Machine-learning estimates for known or invented materials:

[ML-DFT (r2SCAN)] Au6In2Cd in C2/m: reflectance (λ = 550 nm) = 74.6 %
[ML-r2SCAN+rVV10] Tl(0001) on Y₂O₃(110) (remark: this method failed a lab check): angle of contact = 61 degrees